formula  symmetry  case  theory  remark  result
TiW₂Mn (112) surface  Immm, orthorhombic  -  ML-r2SCAN meta-GGA  -  workfunction 4.70 eV
CoCu₅Ge₃ (0001) surface  P6₃/mcm, hexagonal  -  ML-r2SCAN meta-GGA  -  γ_surf 0.92 J m⁻²
AlAs/ZnS0.4375Te0.5625 on In0.3125Ga0.6875As(110)  -  -  ML-HSE06 + spin-orbit coupling  this method failed a lab check  conduction band discontinuity ΔEc (positive if higher in ZnS₀.₄₃₇₅Te₀.₅₆₂₅) 0.02 eV
MnPtIn₂  I4/mmm, tetragonal  -  ML-r2SCAN meta-GGA  -  Drude plasma frequency 4.68 eV
Sn  R3̄m, rhombohedral  single niobium impurity atom  ML-r²SCAN+rVV10  -  enthalpy of solution from the pure element 2.31 eV
V₃Si on top of CdTe (110)  -  -  ML-r2SCAN meta-GGA  -  specific interfacial energy 1.30 J m⁻²
CuS  C2/m, monoclinic  -  ML-r²SCAN+rVV10  without LO-TO splitting  highest-frequency Γ mode without LO–TO splitting 379 cm^-1
Y₂AgIn₂  Pmc2₁, orthorhombic  -  ML-r2SCAN meta-GGA  -  shear modulus 34.6 GPa
orthorhombic V₂B₃ (010) grown on orthorhombic YF₃ (010)  -  -  ML-r²SCAN+rVV10  this method failed a lab check  ideal work of separation (W_sep) 0.94 J m⁻²
Hf₃Ge (110) surface  P4₂/n, tetragonal  -  ML-RPBE  -  RPBE adsorption energy of N -2.14 eV
Tl₂MoO₆  P2/c, monoclinic  -  ML-r2SCAN meta-GGA  -  formation enthalpy -1.34 eV atom⁻¹
Sr₂CuNb₂O₈  C2/c, monoclinic  -  ML-r²SCAN+U  -  predicted band gap 2.17 eV
BaSi₁₂B₆  I4/mmm, tetragonal  -  ML-r2SCAN meta-GGA  without LO-TO splitting  highest-frequency Γ mode without LO–TO splitting 728 cm^-1
hexagonal AuSn (101̄0)/orthorhombic PdS₂ (001)  -  -  ML-r²SCAN+rVV10 with HSE06 band edges  this method failed a lab check  barrier height ΦBn 0.26 eV
Yb4Mg4Rh3H22  P-43m  -  ML-HSE06 hybrid DFT  -  predicted band gap 1.22 eV
Ti₁₂MnGa₃  C222₁, orthorhombic  -  ML-r²SCAN+rVV10  -  formation enthalpy -0.23 eV atom⁻¹
BaSm₂Te₄  P2₁, monoclinic  T/K = 300  ML-r²SCAN+rVV10  -  κ_lat without phonon-isotope scattering 1.07 W m⁻¹ K⁻¹
CsPaN₂ (101̄4) surface  R3̄m, rhombohedral  -  ML-r²SCAN+rVV10  -  ionisation energy 2.37 eV
largely disordered HfPt electrode on a-ZrO₂  -  -  ML-r2SCAN meta-GGA  a learned potential made the glass  unrelaxed W_sep 4.46 J m⁻²
SrZr₇PdRu₁₄Au₇  Fmm2, orthorhombic  -  ML-r2SCAN meta-GGA  -  Drude plasma frequency 2.95 eV
amorphous Sb21As21Se58  -  -  ML-r²SCAN+rVV10  a learned potential made the glass  E_form -0.10 eV atom⁻¹
cubic CaF₂ (111) grown on tetragonal Rb₂CaH₄ (001)  -  -  ML-r²SCAN+rVV10  this method failed a lab check  ideal work of separation (W_sep) 0.27 J m⁻²
KMgBr2Cl  P21/m  -  ML-r²SCAN+rVV10  -  formation enthalpy -1.95 eV atom⁻¹
Fe₈Ni₂Ge₁₅Pd₁₅  P4mm, tetragonal  -  ML-r2SCAN meta-GGA  -  formation enthalpy -0.22 eV atom⁻¹
TiWN₂ (010) surface  Imm2, orthorhombic  -  ML-DFT (PBEsol)  -  workfunction 4.31 eV
CuZn (110) on top of delafossite-type PtCoO₂ (011̄2)  -  -  ML-r²SCAN+rVV10  this method failed a lab check  separation work 2.13 J m⁻²
WGe2 on AlN(000-1)  -  -  ML-r²SCAN with HSE06 band edges  this method failed a lab check  barrier height ΦBn 2.52 eV
Mg4Nb3VO14  Pmma  (111) surface, from the bulk band edges  ML-r2SCAN meta-GGA  -  ionisation energy 7.27 eV
orthorhombic perovskite HoGaO₃ (110) surface  -  from the bulk band edges  ML-HSE06 hybrid DFT  4f levels left out  ionisation energy 7.81 eV
Li₂BeGeO₄ (010) surface  Pc, monoclinic  -  ML-r2SCAN meta-GGA  -  ionisation energy 6.66 eV
NdEuHf₂O₇ (102̄) surface  P2₁, monoclinic  -  ML-r2SCAN meta-GGA  4f levels left out  ionisation energy 5.62 eV
BaSr₃O₄  Cmmm, orthorhombic  chlorine on the oxygen site  ML-r²SCAN with HSE06 band edges  further charges may be stable  (+1/0) CTL above the VBM 4.18 eV